{"formula": "Ti-terminated CaTiO3(010) (orthorhombic perovskite type) with a Pt3Sn(111) overlayer", "xc": "ML-r²SCAN+rVV10 with HSE06 band edges", "Ec − EF at the interface [eV]": 0.89}
{"formula": "BN(0001) (layered boron nitride structure) with a Cd(0001) overlayer", "xc": "ML-r²SCAN+rVV10 with HSE06 band edges", "Ec − EF at the interface [eV]": 2.69}
{"formula": "Nb2O5(111) (B-type pentoxide type) with an Al3Sc(111) overlayer", "xc": "ML-r²SCAN+rVV10 with HSE06 band edges", "Ec − EF at the interface [eV]": 0.29}
{"formula": "Ta(110) on LiTaO3(11−20) (lithium niobate structure)", "xc": "ML-r²SCAN+rVV10 with HSE06 band edges", "Ec − EF at the interface [eV]": 1.08}
{"formula": "Cu(111) on Y2Si2O7(110) (thortveitite structure)", "xc": "ML-r²SCAN+rVV10 with HSE06 band edges", "Ec − EF at the interface [eV]": 2.59}
{"formula": "InTaO4(010) (wolframite type) with a V(110) overlayer", "xc": "ML-r²SCAN+rVV10 with HSE06 band edges", "Ec − EF at the interface [eV]": 1.08}
{"formula": "YVO4(110) (zircon type) with a Tl(0001) overlayer", "xc": "ML-r²SCAN+rVV10 with HSE06 band edges", "Ec − EF at the interface [eV]": 0.25}
{"formula": "Y2Si2O7(111) (thortveitite type) with a Pb(111) overlayer", "xc": "ML-r²SCAN+rVV10 with HSE06 band edges", "Ec − EF at the interface [eV]": 2.53}
{"formula": "LaInO3(001) (orthorhombic perovskite type) with an In(101) overlayer", "xc": "ML-r²SCAN+rVV10 with HSE06 band edges", "Ec − EF at the interface [eV]": 1.37}
{"formula": "BeAl2O4(100) (olivine type) with a Ta(110) overlayer", "xc": "ML-r²SCAN+rVV10 with HSE06 band edges", "Ec − EF at the interface [eV]": 4.34}
{"formula": "SrF2(111) (fluorite type) with a Re(0001) overlayer", "xc": "ML-r²SCAN+rVV10 with HSE06 band edges", "Ec − EF at the interface [eV]": 3.38}
{"formula": "CaO(110) (rock salt type) with a CuPd(110) overlayer", "xc": "ML-r²SCAN+rVV10 with HSE06 band edges", "Ec − EF at the interface [eV]": 2.59}
{"formula": "LaGaO3(120) (orthorhombic perovskite type) with a Bi(0001) overlayer", "xc": "ML-r²SCAN+rVV10 with HSE06 band edges", "Ec − EF at the interface [eV]": 2.37}
{"formula": "HfO2(110) (polar orthorhombic hafnia structure) with a Co(0001) overlayer", "xc": "ML-r²SCAN+rVV10 with HSE06 band edges", "Ec − EF at the interface [eV]": 2.76}
{"formula": "TiO2(001) (brookite structure) with a CoAl(110) overlayer", "xc": "ML-r²SCAN+rVV10 with HSE06 band edges", "Ec − EF at the interface [eV]": 0.48}
{"formula": "ZnF2(100) (rutile type) with a Bi(0001) overlayer", "xc": "ML-r²SCAN+rVV10 with HSE06 band edges", "Ec − EF at the interface [eV]": 0.47}
{"formula": "BaO(110) (rock salt type) with a Cr(110) overlayer", "xc": "ML-r²SCAN+rVV10 with HSE06 band edges", "Ec − EF at the interface [eV]": -0.07}
{"formula": "Mo(110) on GaN(11−20) (wurtzite structure)", "xc": "ML-r²SCAN+rVV10 with HSE06 band edges", "Ec − EF at the interface [eV]": 1.01}
{"formula": "SrO(001) (rock salt type) with a Fe(110) overlayer", "xc": "ML-r²SCAN+rVV10 with HSE06 band edges", "Ec − EF at the interface [eV]": 1.78}
{"formula": "YF3(001) (β-YF3 type) with a Li(110) overlayer", "xc": "ML-r²SCAN+rVV10 with HSE06 band edges", "Ec − EF at the interface [eV]": 2.32}
{"formula": "CuPd(110) on Hf-ended SrHfO3(101) (orthorhombic perovskite structure)", "xc": "ML-r²SCAN+rVV10 with HSE06 band edges", "Ec − EF at the interface [eV]": 3.05}
{"formula": "LiGaO2(100) (β-NaFeO2 type) with an Ag(001) overlayer", "xc": "ML-r²SCAN+rVV10 with HSE06 band edges", "Ec − EF at the interface [eV]": 2.03}
{"formula": "ZrSiO4(100) (zircon type) with a Bi(0001) overlayer", "xc": "ML-r²SCAN+rVV10 with HSE06 band edges", "Ec − EF at the interface [eV]": 1.91}
{"formula": "Nb2O5(110) (B-type pentoxide type) with a Ni(111) overlayer", "xc": "ML-r²SCAN+rVV10 with HSE06 band edges", "Ec − EF at the interface [eV]": 1.09}
{"formula": "LiGaO2(010) (β-NaFeO2 type) with a Cr(110) overlayer", "xc": "ML-r²SCAN+rVV10 with HSE06 band edges", "Ec − EF at the interface [eV]": 0.96}
{"formula": "LiF(110) (rock salt type) with a Cr(110) overlayer", "xc": "ML-r²SCAN+rVV10 with HSE06 band edges", "Ec − EF at the interface [eV]": 5.23}
{"formula": "Nb2O5(111) (B-type pentoxide type) with a Na(110) overlayer", "xc": "ML-r²SCAN+rVV10 with HSE06 band edges", "Ec − EF at the interface [eV]": 0.21}
{"formula": "Cr(110) on GeO2(110) (rutile structure)", "xc": "ML-r²SCAN+rVV10 with HSE06 band edges", "Ec − EF at the interface [eV]": 0.67}
{"formula": "Tl(0001) on BaO-ended BaTiO3(001) (cubic perovskite structure)", "xc": "ML-r²SCAN+rVV10 with HSE06 band edges", "Ec − EF at the interface [eV]": 1.47}
{"formula": "Tl(0001) on KCl(110) (rock salt structure)", "xc": "ML-r²SCAN+rVV10 with HSE06 band edges", "Ec − EF at the interface [eV]": 2.48}
{"formula": "KCl(001) (rock salt type) with a Cd(0001) overlayer", "xc": "ML-r²SCAN+rVV10 with HSE06 band edges", "Ec − EF at the interface [eV]": 2.77}
{"formula": "CaO(001) (rock salt type) with a Cu(111) overlayer", "xc": "ML-r²SCAN+rVV10 with HSE06 band edges", "Ec − EF at the interface [eV]": 2.85}